{"compound": "amorphous Ta59Y34Ti7 oxide", "method": "ML-r2SCAN meta-GGA", "remark": "a learned potential made the glass", "εs": 19.4}
{"compound": "amorphous Ni55Ti45 oxide", "method": "ML-r2SCAN meta-GGA", "remark": "a learned potential made the glass", "εs": 21.0}
{"compound": "KPO3 (potassium metaphosphate)", "space_group": "P2_1/c", "system": "Ba_K, in the growth that favours it most", "method": "ML-r2SCAN with HSE06 band edges", "remark": "further charges may be stable", "formation energy for EF in the middle of the band gap [eV]": 0.05}
{"compound": "glassy Te0.71Ta0.29Ox", "method": "an ML model of a learned potential", "mass per unit volume [g/cc]": 5.22}
{"compound": "amorphous Bi89Ti11 oxide", "method": "ML-r2SCAN meta-GGA", "remark": "a learned potential made the glass", "εs": 26.8}
{"compound": "TbNb2Sb2", "space_group": "P-3m1", "method": "ML-r2SCAN meta-GGA", "bulk elastic modulus [GPa]": 103}
{"compound": "Nb12PdIn3", "space_group": "Pmmm", "system": "(021) surface plane", "method": "ML-RPBE", "RPBE-calculated hydrogen adsorption energy ΔE_H* [eV]": -0.93}
{"compound": "glassy Lu0.28La0.27Al0.24Hf0.21Ox", "method": "ML-r2SCAN+rVV10", "remark": "a learned potential made the glass", "density (d) [g/cc]": 7.17}
{"compound": "Sr21GaGe14RhSe17", "space_group": "C222_1", "system": "(110) surface plane", "method": "ML-r2SCAN+rVV10", "valence band maximum below the vacuum level [eV]": 3.68}
{"compound": "Na2Ca(O2)2", "space_group": "C2/c", "method": "ML-r2SCAN meta-GGA", "predicted energy gap [eV]": 3.18}
{"compound": "Mo5Te3", "space_group": "I4/mcm", "method": "ML-r2SCAN meta-GGA", "ωp [eV]": 2.67}
{"compound": "glassy Sr0.48Hf0.26Zr0.26Ox", "method": "ML-r2SCAN meta-GGA", "remark": "a learned potential made the glass", "εs": 16.2}